Surrogate-model predictions

Formula & Method & Remark & Result \\
\hline
film of trigonal Zr$_{5}$Te$_{6}$ (10$\bar{1}$0) on orthorhombic ScSi (010) & ML-estimated r2SCAN+rVV10 & - & separation work 1.3 J m⁻² \\
P63/mmc Cr2AlC(10-10) on Fm-3m PbS(100) & ML-estimated r2SCAN+rVV10 & this method failed a lab check: work of separation & separation work 1 J m⁻² \\
Pm-3m VTc(110) on I-42d CuBS2(103) & ML-estimated r2SCAN+rVV10 & this method failed a lab check: work of separation & separation work 2.2 J m⁻² \\
film of tetragonal CoPt (001) on cubic LaMg$_{2}$ (100) & ML-estimated r2SCAN+rVV10 & - & separation work 3.7 J m⁻² \\
film of cubic Cu$_{3}$Au (110) on β-Li$_{3}$Sb (110) & ML-estimated r2SCAN+rVV10 & this method failed a lab check: work of separation & separation work 1.8 J m⁻² \\
film of monoclinic BiO$_{2}$ (100) on tetragonal BaSrTi$_{2}$O$_{6}$ (100) [perovskite (110)] & ML-estimated r2SCAN+rVV10 & - & separation work 0.8 J m⁻² \\
film of α-Al (111) on vacancy-ordered double perovskite Cs$_{2}$ZrCl$_{6}$ (110) & ML-estimated r2SCAN+rVV10 & this method failed a lab check: work of separation & separation work 0.2 J m⁻² \\
film of cubic HfN (100) on rhombohedral RbNdSe$_{2}$ (10$\bar{1}$4) & ML-estimated r2SCAN+rVV10 & this method failed a lab check: work of separation & separation work 1 J m⁻² \\
film of cubic SrMg (110) on cubic Y$_{2}$Ti$_{2}$O$_{7}$ (110) & ML-estimated r2SCAN+rVV10 & this method failed a lab check: work of separation & separation work 1.2 J m⁻² \\
C2/m MgV2O6(001) on Pnna BiTaO4(110) & ML-estimated r2SCAN+rVV10 & - & separation work 1.6 J m⁻² \\
film of B2 PrHg (111) on trigonal SrMg$_{2}$N$_{2}$ (0001) & ML-estimated r2SCAN+rVV10 & this method failed a lab check: work of separation & separation work 1.3 J m⁻² \\
I4/mmm NbPd3(112) on Pm-3n Nb3Sn(110) & ML-estimated r2SCAN+rVV10 & - & separation work 4.3 J m⁻² \\
film of hexagonal SrCuAs (11$\bar{2}$0) on orthorhombic GeS (100) & ML-estimated r2SCAN+rVV10 & - & separation work 0.8 J m⁻² \\
film of cubic C (111) on rhombohedral InF$_{3}$ (0001) & ML-estimated r2SCAN+rVV10 & - & separation work 0.8 J m⁻² \\
film of cubic BN (110) on cubic RbCl (100) & ML-estimated r2SCAN+rVV10 & - & separation work 0.3 J m⁻² \\
Ca (111)/B-terminated ScB$_{2}$ (11$\bar{2}$1) & ML-estimated r2SCAN+rVV10 & this method has passed no lab check, and failed one on pairs that react & ideal work of separation (W$_{sep}$) 2.6 J m⁻² \\
film of CrB-type NiB (010) on cubic Pd$_{13}$Te$_{3}$ (100) & ML-estimated r2SCAN+rVV10 & - & separation work 3.2 J m⁻² \\
film of B2 TmTl (110) on hexagonal LaGa$_{2}$ (10$\bar{1}$1) & ML-estimated r2SCAN+rVV10 & - & separation work 1.8 J m⁻² \\
film of orthorhombic Cr$_{3}$C$_{2}$ (100) on Cu3Au-type NbIr$_{3}$ (110) & ML-estimated r2SCAN+rVV10 & - & separation work 5.6 J m⁻² \\
P4/mmm Sr2Nb5O9(001) on I4/mcm Ta2B(211) & ML-estimated r2SCAN+rVV10 & - & separation work 2.3 J m⁻² \\
film of orthorhombic BaBr$_{2}$ (001) on trigonal HfS$_{2}$ (0001) & ML-estimated r2SCAN+rVV10 & - & separation work 0.3 J m⁻² \\
film of orthorhombic BaI$_{2}$ (001) on cubic ZrO$_{2}$ (110) & ML-estimated r2SCAN+rVV10 & - & separation work 0.6 J m⁻² \\
Cmcm YGe(010) on P63/mmc V2GaC(0001) & ML-estimated r2SCAN+rVV10 & - & separation work 3.6 J m⁻² \\
film of tetragonal Ca$_{4}$As$_{2}$O (001) on cubic GaSb (110) & ML-estimated r2SCAN+rVV10 & - & separation work 0.5 J m⁻² \\